Predictions of a model fitted to DFT for known or invented materials (not first-principles results).

| Crystal | Symmetry | Case | Method | Remark | Result |
|---|---|---|---|---|---|
| monoclinic CaLiAcSe3 | P21/m | - | ML-r2SCAN meta-GGA | - | mh 1.15 mₑ |
| Cu(111) [Fm-3m] on top of Sr3P2O8(01-12) [R-3m] | - | - | ML-r²SCAN+rVV10 | this method failed a lab check | separation work 0.68 J m-2 |
| AgIn5S8 | P-42m | at 300 K | ML-r²SCAN+rVV10 | - | lattice thermal conductivity κl in the absence of isotopic disorder 2.10 W/m-K |
| monoclinic SrMn2O2(As2O7)2(100) | P21/c | from the bulk band edges | ML-HSE06 hybrid DFT | - | ionization potential (IP) 9.41 eV |